# A fitted model's guesses (not first-principles results)

Formula & Space group & System & Theory & Remark & Valence band maximum below the vacuum level [eV] \\
\hline
Y2AtBr2 & C2/m & (20-1) surface & ML-r2SCAN meta-GGA & - & 4.00 \\
LiMgCVN₄ & #12 & (100) surface & ML-r2SCAN meta-GGA & - & 4.51 \\
Ca₄Zr₄SnGe₇O₂₈ & #1 & (101) surface & ML-r2SCAN meta-GGA & - & 6.49 \\
perovskite dysprosium chromite & - & (110) surface & ML-r2SCAN meta-GGA & 4f levels left out & 4.67 \\
BiI₂ & #166 & (0001) surface & ML-r²SCAN+D4 & - & 5.57 \\
NiSiS₃ & #148 & (211) surface & ML-r2SCAN meta-GGA & - & 6.07 \\
Cu₃Cr₄O₉ & #15 & (112) surface & ML-r2SCAN meta-GGA & - & 5.18 \\
AuLu₃O₆ & #2 & (110) surface & ML-r2SCAN meta-GGA & - & 6.11 \\
Fr₄MgZnSe₂S₂ & #2 & (001) surface & ML-r²SCAN+rVV10 & - & 3.39 \\
PbSi₃O₈ & #71 & (100) surface & ML-r²SCAN+rVV10 & - & 7.65 \\
LiSbS₃ & #14 & (100) surface & ML-r2SCAN meta-GGA & - & 6.03 \\
In4GaP5 & I-4 & (120) surface & ML-r²SCAN+rVV10 & - & 5.43 \\